Machine-learning estimates, not calculations

{"compound": "Fm-3m Cu(111) on I4/mmm Sr4P2O(001)", "method": "ML-estimated r²SCAN+rVV10", "remark": "this method failed a lab check: work of separation", "interface separation energy [J/m^2]": 1.21}
{"compound": "Zr (0001) bonded to MgTiO3 (0001) (ilmenite type)", "method": "ML-estimated r²SCAN+rVV10", "remark": "this method failed a lab check: a work of adhesion's change between two substrates", "work of interfacial separation per unit area [J/m^2]": 1.87}
{"compound": "tetragonal In (001) grown on hexagonal Mg (10-11)", "method": "ML-estimated r²SCAN+rVV10", "interface separation energy [J/m^2]": 1.28}
{"compound": "cubic Cu (111) grown on rhombohedral KNdTe2 (0001)", "method": "ML-estimated r²SCAN+rVV10", "remark": "this method failed a lab check: work of separation", "interface separation energy [J/m^2]": 0.42}
{"compound": "monoclinic Bi2O3 (010) grown on trigonal HfSe2 (0001)", "method": "ML-estimated r²SCAN+rVV10", "interface separation energy [J/m^2]": 0.22}
{"compound": "tetragonal FePt (101) grown on orthorhombic AlInN2 (010) [wurtzite (10-10)]", "method": "ML-estimated r²SCAN+rVV10", "remark": "this method failed a lab check: work of separation", "interface separation energy [J/m^2]": 1.77}
{"compound": "RuAl (110) bonded to YSi (010) (CrB type)", "method": "ML-estimated r²SCAN+rVV10", "remark": "this method has passed no lab check, and failed one on pairs that react", "work of interfacial separation per unit area [J/m^2]": 2.84}
{"compound": "P21212 Pd7Se4(010) on Pbcn W2C(010)", "method": "ML-estimated r²SCAN+rVV10", "interface separation energy [J/m^2]": 3.65}
{"compound": "tetragonal MgGeP2 (001) grown on tetragonal Si3Ge (210) [diamond structure (310)]", "method": "ML-estimated r²SCAN+rVV10", "interface separation energy [J/m^2]": 1.96}
{"compound": "Fm-3m TiC(100) on I4/mmm TiAl3(001)", "method": "ML-estimated r²SCAN+rVV10", "interface separation energy [J/m^2]": 2.91}
{"compound": "hexagonal Ti (0001) grown on hexagonal Zr2InN (0001)", "method": "ML-estimated r²SCAN+rVV10", "interface separation energy [J/m^2]": 4.06}
{"compound": "rhombohedral TlBiS2 (0001) grown on cubic Li2O (111)", "method": "ML-estimated r²SCAN+rVV10", "interface separation energy [J/m^2]": 0.2}
{"compound": "P63/mmc Sr(0001) on P6/mmm TaB2(10-11)", "method": "ML-estimated r²SCAN+rVV10", "interface separation energy [J/m^2]": 1.85}
{"compound": "Cu3Au (111) bonded to LaGaO3 (120) (orthorhombic perovskite type)", "method": "ML-estimated r²SCAN+rVV10", "remark": "this method failed a lab check: a work of adhesion's change between two substrates", "work of interfacial separation per unit area [J/m^2]": 1.1}
{"compound": "Pnma Co2Si(101) on R-3m RbSmSe2(10-14)", "method": "ML-estimated r²SCAN+rVV10", "remark": "this method failed a lab check: work of separation", "interface separation energy [J/m^2]": 1.5}
{"compound": "hexagonal Nb3Se4 (10-10) grown on orthorhombic ScAlO3 (100)", "method": "ML-estimated r²SCAN+rVV10", "remark": "this method failed a lab check: work of separation", "interface separation energy [J/m^2]": 1.3}
{"compound": "cubic CoAl (110) grown on rhombohedral InSe (0001)", "method": "ML-estimated r²SCAN+rVV10", "remark": "this method failed a lab check: work of separation", "interface separation energy [J/m^2]": 0.8}
{"compound": "Fm-3m Rh(100) on Imma Zn2SnO4(001) [spinel (100)]", "method": "ML-estimated r²SCAN+rVV10", "remark": "this method failed a lab check: work of separation", "interface separation energy [J/m^2]": 2.2}
{"compound": "orthorhombic Mo2C (101) grown on cubic ThO2 (111)", "method": "ML-estimated r²SCAN+rVV10", "remark": "this method failed a lab check: work of separation", "interface separation energy [J/m^2]": 1.78}
{"compound": "cubic BaO (100) grown on tetragonal AlGaAs2 (100) [zincblende (110)]", "method": "ML-estimated r²SCAN+rVV10", "interface separation energy [J/m^2]": 0.99}
{"compound": "orthorhombic CrB (111) grown on tetragonal HfH2 (101)", "method": "ML-estimated r²SCAN+rVV10", "interface separation energy [J/m^2]": 3.27}
{"compound": "monoclinic CuAl (11-2) grown on hexagonal Cd (10-11)", "method": "ML-estimated r²SCAN+rVV10", "interface separation energy [J/m^2]": 1.81}
{"compound": "orthorhombic PtGe2 (110) grown on cubic PbS (100)", "method": "ML-estimated r²SCAN+rVV10", "remark": "this method failed a lab check: work of separation", "interface separation energy [J/m^2]": 0.59}
{"compound": "orthorhombic SrN6 (113) grown on orthorhombic SrCaSi (100)", "method": "ML-estimated r²SCAN+rVV10", "interface separation energy [J/m^2]": 0.54}
{"compound": "cubic PdCu3 (100) grown on tetragonal Ta2B (001)", "method": "ML-estimated r²SCAN+rVV10", "interface separation energy [J/m^2]": 4.68}
{"compound": "tetragonal Ta5Si3 (110) grown on cubic VTc (110)", "method": "ML-estimated r²SCAN+rVV10", "interface separation energy [J/m^2]": 4.99}
{"compound": "cubic LiGa (111) grown on rhombohedral Ba3P2O8 (0001)", "method": "ML-estimated r²SCAN+rVV10", "remark": "this method failed a lab check: work of separation", "interface separation energy [J/m^2]": 0.62}
{"compound": "cubic Ba3SnO (100) grown on orthorhombic LaRh (010)", "method": "ML-estimated r²SCAN+rVV10", "interface separation energy [J/m^2]": 1.14}
{"compound": "cubic ScAl3 (110) grown on orthorhombic Cr3C2 (101)", "method": "ML-estimated r²SCAN+rVV10", "interface separation energy [J/m^2]": 4.07}
{"compound": "tetragonal Nb3Si2 (100) grown on cubic Mo3Al2C (100)", "method": "ML-estimated r²SCAN+rVV10", "interface separation energy [J/m^2]": 5.51}
{"compound": "Fm-3m Pt(100) on P4/mbm V3B2(110)", "method": "ML-estimated r²SCAN+rVV10", "interface separation energy [J/m^2]": 6.35}
{"compound": "Fm-3m Mg2Ge(110) on Fm-3m KBr(100)", "method": "ML-estimated r²SCAN+rVV10", "interface separation energy [J/m^2]": 0.3}